Q: What does ML-HSE give for C₁₉H₁₅NO₅ (P1̄)?
A: The high-frequency dielectric constant is 3.02.

Task: estimate the ML-r²SCAN result for Ca2 F6 Mg1 (Cmce).
Answer: high-frequency dielectric constant 2.14

Task: estimate the ML-r2SCAN+U and HSE06 result for Fe1 H4 O3 (Cc).
Answer: high-frequency dielectric constant 2.73

Task: estimate the ML-HSE result for Gd3 La13 O24 (C2).
Answer: high-frequency dielectric constant 3.73

Task: estimate the ML-HSE result for MgZnB2O5 (Imm2).
Answer: high-frequency dielectric constant 2.85

Q: What does ML-r2SCAN and r2SCAN+rVV10 give for Se4 Sn1 Zn2 (I4̄2m)?
A: The high-frequency dielectric constant is 7.01.

Q: What does ML-HSE give for F6 Hg2 Zn1 (Cmce)?
A: The high-frequency dielectric constant is 2.82.

Q: What does ML-r²SCAN give for BiSbSe3 (P2/m)?
A: The high-frequency dielectric constant ε∞ (r2SCAN) is 17.7.